Surrogate-model predictions for possibly hypothetical materials (not first-principles results):

Calculations on the point defect v_N (q = 0) in Mg2NF in #227 (N-rich) with ML-r2SCAN meta-GGA yield a formation energy of 4.59 eV.